Output of a DFT surrogate for materials that may not exist (not calculations):

formula, space group, system, functional, lattice component of thermal diffusivity [mm²/s]
TlSmNb2O8, C2/c, at 300 K, ML-r²SCAN, 1.14
orthorhombic Ti6Ge3Au2Cl36F2, P222_1, 300 K, ML-r2SCAN+rVV10, 0.313
CaNiSeO4, Imma, at 300 K, ML-r2SCAN+U, 1.62
monoclinic Sr2PrIrO6, P2_1/c, 300 K, ML-r²SCAN, 1.07
orthorhombic Ca2ZrSe4, Pbam, 300 K, ML-r²SCAN, 1.03
monoclinic ZnB2Te2Se2, C2, 300 K, ML-r2SCAN+rVV10, 6.0
orthorhombic LaGe6N8, Imm2, 300 K, ML-r²SCAN, 3.9
trigonal Fr3LaBi2O6, P-3m1, 300 K, ML-r²SCAN, 1.10
triclinic Lu17PtAl6O36, P1, 300 K, ML-r²SCAN, 2.39
Sc2AlSb3O12, P21/c, at 300 K, ML-r²SCAN, 5.2
Zn8Hg3Te7S25, P213, at 300 K, ML-r²SCAN, 0.51
triclinic LiYMnPd2W3O14, P-1, 300 K, ML-r2SCAN+U, 1.12
triclinic Be4ZnCdSe6, P-1, 300 K, ML-r2SCAN+rVV10, 4.8
rhombohedral Ca2ZrSnO6, R3, 300 K, ML-r²SCAN, 3.01
HoLa2O4I, P4/mmm, at 300 K, ML-r²SCAN, 3.07
BaCaZn4As4, Pbca, at 300 K, ML-r2SCAN+rVV10, 0.87
triclinic C16H15NOS, P1, 300 K, ML-r²SCAN, 0.88
rhombohedral In3Bi3P2O6, R-3m, 300 K, ML-r²SCAN, 0.78
triclinic Cs3Rb2Sb5S15, P1, 300 K, ML-r²SCAN, 0.280
monoclinic Ac2Si2S7, P2_1/c, 300 K, ML-r²SCAN, 0.67
Sc4GeO8, C2/m, at 300 K, ML-r²SCAN, 4.2
CoCrMoO6, P42nm, at 300 K, ML-r2SCAN+U, 7.1
monoclinic AsNbO4, P2_1/c, 300 K, ML-r2SCAN+U, 1.13
MgS2, R3m, at 300 K, ML-r2SCAN+rVV10, 5.6
monoclinic ZnMnGaSe3, Cm, 300 K, ML-r²SCAN, 4.5
tetragonal GeHfO4, I4_1md, 300 K, ML-r²SCAN, 3.44
Ba2MnGeO6, P21/c, at 300 K, ML-r2SCAN+U, 1.61
rhombohedral CdSc2Ga4TiO12, R3m, 300 K, ML-r²SCAN, 2.31
orthorhombic Sr2ZnSeS2, Cmc2_1, 300 K, ML-r²SCAN, 1.58
o-MgB12C2, -, 300 K, ML-r²SCAN, 14.7
trigonal Li2CdTeS, P3m1, 300 K, ML-r2SCAN+rVV10, 2.24
monoclinic HfMg4Ni2Bi2Sb2, C2/c, 300 K, ML-r2SCAN+rVV10, 1.38